Properties predicted by machine learning (not calculations)

With ML-r2SCAN meta-GGA, we obtain for P6 Pt4 Sr1 (space group R-3) a static permittivity of 24.
With ML-r2SCANh, we obtain for Ba7CdPt8Te8O48 (space group P312) a predicted band gap of 3.6 eV.
With ML-r2SCAN meta-GGA, we obtain for the (100) surface plane of Mg1 Pt5 Zn4 (space group P4/mmm) a surface energy of 1.8 J/m2.
With ML-r2SCAN meta-GGA, we obtain for TlLaSe2 (space group Fd-3m) (remark: without LO-TO splitting) a top optical phonon of 150 cm-1.